Surrogate-model predictions

With ML-r2SCAN+rVV10, we obtain for CuAl (11-2) grown on SnF3 (110) (remark: this method failed a lab check: work of separation) a W_sep of 2 J/m².
Calculations on ScPt (110) grown on Pa (101) with ML-r2SCAN+rVV10 yield a W_sep of 3.2 J/m².